* GaPt3Zn2 (P4/mmm), (103) surface: ML-r²SCAN+rVV10 work function 5.04 eV
* CuO3Ta (C2/m): ML-r²SCAN+U energy of formation -2.34 eV/atom
* WCu2Se4 (2L): ML-r²SCAN+rVV10 (remark: this method failed a lab check) work of separation 0.311 J/m²
* Zn3In2Se6 (R3), Sn on In's site: ML-DD-RSH-CAM (remark: further charges may be stable) transition level above valence band (0/-1) 2.17 eV
* Br3CrGd2H4Se (P21212), (010) surface, from the bulk band edges: ML-HSE06 ionization energy 6.20 eV
* CuLaO2 (P21/c), H_i: ML-r²SCAN with HSE06 band edges (remark: further charges may be stable) transition level above valence band (0/-1) 1.72 eV
* HfO4Zn2 (R-3): ML-HSE06 predicted band gap 4.59 eV
* Nb3Ga2 on Si(110), with segregated P: ML-r2SCAN interface energy 0.60 J/m²